ML estimates (not simulated directly)

Q: What does ML-r²SCAN with HSE06's shift give for amorphous Te37Ge33Ti30 oxide (remark: a learned potential made the glass; this method failed a lab check)?
A: The estimated optical band gap E_g from the Tauc plot is 3.88 eV.

Task: estimate the ML-r²SCAN with HSE06's shift result for glassy Si0.86B0.11Zr0.03O1.343N0.401 (remark: a learned potential made the glass; this method failed a lab check).
Answer: estimated optical band gap E_g from the Tauc plot 4.93 eV